Estimated by a model fitted to DFT

According to surrogate HSE06, a nearest-neighbor pair of a vacant O site and a W_Hf substitution in HfZrO4 (space group Pc) (an ordered alloy) has a binding energy of the +3 complex of 0.13 eV.
At the ML-estimated HSE06 level, O on C's site next to interstitial Co in diamond shows a fixed-charge binding energy for O_C(-1) + Co_i(0) → O_C–Co_i(-1) of 4.75 eV.
According to surrogate HSE06, Mg substituting for Si next to Sr on the Si site in zircon, ZrSiO4 has a binding energy (positive if they attract) (Fermi level at the valence band's top) of -0.58 eV.
According to estimated HSE06, As on Hf's site next to Li on Hf's site in monoclinic HfO2 has a defect-pair binding energy for As_Hf(-3) + Li_Hf(-3) → As_Hf–Li_Hf(-6) of -1.35 eV.